Learned estimates of DFT results for known or invented materials.

We ran an ML model of the study of adsorption in HSE06 (starting from r²SCAN+rVV10's structures) on the (10-14) surface of La2SiTe in R-3m and found that its Ead of S using HSE06 is -1.96 eV.